Surrogate-model predictions

We ran ML-r2SCAN+rVV10 on a rock-salt TbTe(100)/fcc Pt(100) junction and found that its work of separation is 3.18 J/m².